amorphous W₀.₆₈Ta₀.₁₈Ti₀.₁₄ | ML-r²SCAN (remark: a learned potential made the glass; the modulus is about 15% above a fully relaxed glass's) | Young's modulus of elasticity 186 GPa
Zr₅Si₃(101̄0) (P6₃/mcm)/Ba₃In₂O₆(001) (I4/mmm) contact | ML-r2SCAN+rVV10 with HSE06 band edges (remark: this method failed a lab check) | n-type Schottky barrier -0.46 eV
ZnCu₄Ti [F4̄3m, cubic] | ML-r²SCAN | plasma frequency ωp 2.41 eV
NiSrO₂ [Pmmm, orthorhombic] | ML-r2SCAN+rVV10 | compression modulus 133 GPa
AlZnInGeP4 [P-1] | ML-r2SCAN+rVV10 | static relative permittivity 11.6
Au [Im3̄m, cubic], single silver impurity atom | ML-r²SCAN | solution energy relative to the elemental solute -0.18 eV
RhCu₄ZnScLa₂ [P3̄m1, trigonal] | ML-r²SCAN | plasma frequency ωp 3.50 eV
Lu₂BaO₄ [Fd3̄m, cubic] | ML-r²SCAN | orientation-averaged linear expansion coefficient α(300 K) 6.3 ppm/K
Ta₂C(101̄0) (P3̄m1)/WO₃(001) (P4/nmm) contact | ML-r2SCAN+rVV10 with HSE06 band edges (remark: this method failed a lab check) | n-type Schottky barrier -0.93 eV
ScAlN₂(010) (Pmc2₁) [wurtzite (10-10)]/Fe₂B(001) (I4/mcm) | ML-r2SCAN+rVV10 (remark: this method failed a lab check) | work of separation per unit area 2.85 J m-2
face-centered cubic Pd, single titanium impurity atom | ML-r²SCAN | solution energy relative to the elemental solute -3.23 eV
(0001) Nb₂Na₂₀Ge₂Te₃O₃₄ surface [R3̄, rhombohedral] | ML-r²SCAN | surface energy per unit area 0.52 J m-2
ZnZr8N4 [P4/mmm], neutral N vacancy, N-rich | ML-r²SCAN | defect formation energy 3.95 eV
Hf₂Cs₂O₅ [C2/m, monoclinic], temperature: 300 | ML-r²SCAN | κL (avg., isotopically pure, 300 K, r2SCAN-BTE) 1.95 W/(m·K)
CaGe/InAlP₂(001) stack | ML-r²SCAN | areal energy density of the interface -0.38 J m-2
Si₀.₆₂₅Ge₀.₃₄₃₇₅Sn₀.₀₃₁₂₅/Si₁₋ₓGeₓ (x = 0.25) heterojunction (substrate: GaAs(001)) | ML-HSE06 with spin–orbit coupling (remark: this method failed a lab check) | conduction-band offset (Si₀.₇₅Ge₀.₂₅ minus Si₀.₆₂₅Ge₀.₃₄₃₇₅Sn₀.₀₃₁₂₅) -0.15 eV
TlF(100) (Pbcm) with a NdBO₃(011) (Pnma) overlayer | ML-r2SCAN+rVV10 with HSE06 band edges (remark: 4f levels left out) | valence-band offset (NdBO₃ minus TlF) -0.13 eV
amorphous Mn₀.₅₂Ta₀.₃₃Pb₀.₁₅ | ML-r²SCAN (remark: a learned potential made the glass) | mass density (ρ) 11.25 g/cm3
PaSr₂K₃O₆ [C2/m, monoclinic] | ML-r²SCAN | effective mass of a hole (m*h) 5.2 m_0
Pt₂Si(100) (I4/mmm)/PtGeSe(100) (Pca2₁) contact, lattice match 2 | ML-r2SCAN+rVV10 with HSE06 band edges (remark: this method failed a lab check) | n-type Schottky barrier 0.28 eV
MoO₂(001) (P4₂/mnm)/CaMoO₄(001) (I4₁/a) contact | ML-r2SCAN+rVV10 with HSE06 band edges (remark: this method failed a lab check) | n-type Schottky barrier 1.04 eV
Si₅As₂ [C2/m, monoclinic] | ML-r²SCAN | orientation-averaged linear expansion coefficient α(300 K) 4.5 ppm/K
ZrSi₂(010) (Cmcm)/Ga₄GeO₈(201̄) (C2/m) contact | ML-r2SCAN+rVV10 with HSE06 band edges (remark: this method failed a lab check) | n-type Schottky barrier 0.32 eV
Hf [P6₃/mmc, hexagonal], single germanium impurity atom | ML-r²SCAN | solution energy relative to the elemental solute -0.63 eV
amorphous Fe₀.₈₁B₀.₁₅Mo₀.₀₄ | ML-r²SCAN (remark: a learned potential made the glass) | mass density (ρ) 7.58 g/cm3
AlAs₁₋ₓSbₓ (x = 0.875)/InP heterojunction (substrate: AlAs₀.₂₅Sb₀.₇₅(001)) | ML-HSE06 with spin–orbit coupling (remark: this method failed a lab check) | conduction-band offset (InP minus AlAs₀.₁₂₅Sb₀.₈₇₅) -0.87 eV
Li₂KCsSe₂ [P4mm, tetragonal] | ML-r2SCAN+rVV10 | effective mass of a hole (m*h) 1.28 m_0
TiZr2Bi4C6 [R-3m], neutral C vacancy, C-rich | ML-r²SCAN | defect formation energy 0.14 eV
amorphous B₀.₄₈Si₀.₃₁Hf₀.₂₁O₁.₇₆ | ML-r2SCAN+rVV10 (remark: a learned potential made the glass) | mass density (ρ) 3.54 g/cm3
Fe₁₆K₁₂SiO₃₂ [P4̄3m, cubic] | ML-r2SCAN+U | estimated energy gap 2.74 eV
AlInZnSSe₃ [P1, triclinic] | ML-r2SCAN+rVV10 | CBM effective mass 0.221 m_0
TaAlO₄ [C2/m, monoclinic], substitutional N impurity at the O site | ML-r2SCAN with HSE06 band edges (remark: further charges may be stable) | charge-state transition level (0/-) referenced to the VBM 2.37 eV